Estimates for ideal, clean interfaces

compound, functional, remark, result
P63/mmc Co(10-11) on P63/mmc Be(10-11), estimated r2SCAN+rVV10, -, work of separation (WoS) 4.7 J m⁻²
R-3m PdCoO2(0001)/Pnma NiSi(111) stack, estimated r2SCAN+rVV10, -, work of separation (WoS) 5.3 J m⁻²
Pnma Ir3Si4(100) on P4/nmm LaSF(001), estimated r2SCAN+rVV10, this method failed a lab check: work of separation, work of separation (WoS) 1 J m⁻²
P6_3/mmc Sr(10-10)/P3_121 AlPO4(0001) stack, estimated r2SCAN+rVV10, this method failed a lab check: work of separation, work of separation (WoS) 2.3 J m⁻²
P63/mmc Pt2B(0001) on Pnma Sr2Si(100), estimated r2SCAN+rVV10, this method failed a lab check: work of separation, work of separation (WoS) 1.8 J m⁻²
P6_3/mmc Be(0001)/F-43m CdTe(110) stack, estimated r2SCAN+rVV10, this method failed a lab check: work of separation, work of separation (WoS) 0.6 J m⁻²
Zr-terminated CaZrO3(010)/Ce(111) interface, estimated r2SCAN+rVV10, this method failed a lab check: a work of adhesion's change between two substrates, interfacial cleavage energy 1.7 J m⁻²
Im-3m Li(100)/Pm-3m SrMg(110) stack, estimated r2SCAN+rVV10, -, work of separation (WoS) 0.9 J m⁻²
Pm-3m YMg(100)/Pm-3m LaSn3(100) stack, estimated r2SCAN+rVV10, -, work of separation (WoS) 2.4 J m⁻²
P4/mmm CoPt(100) on Fm-3m TbN(100), estimated r2SCAN+rVV10, this method failed a lab check: work of separation, work of separation (WoS) 2.8 J m⁻²
Fm-3m LiBr(100)/Cmcm BaCu4S3(010) stack, estimated r2SCAN+rVV10, -, work of separation (WoS) 0.4 J m⁻²
Pm-3n Nb3Ge(111)/P-42_1c Pd4S(001) stack, estimated r2SCAN+rVV10, -, work of separation (WoS) 4.7 J m⁻²
Fm-3m CoSi2(110)/Fm-3m Mg2Si(110) stack, estimated r2SCAN+rVV10, this method failed a lab check: work of separation, work of separation (WoS) 2.2 J m⁻²
Pnma LaGaO3(110)/P6_3/mmc WS2(0001) stack, estimated r2SCAN+rVV10, -, work of separation (WoS) 0.3 J m⁻²
I4/mcm Mo5Si3(110)/I4/mmm Li2CN2(101) stack, estimated r2SCAN+rVV10, this method failed a lab check: work of separation, work of separation (WoS) 1.1 J m⁻²
P-31c Ti6O(0001)/P-3m1 ZrSe2(0001) stack, estimated r2SCAN+rVV10, this method failed a lab check: work of separation, work of separation (WoS) 2.3 J m⁻²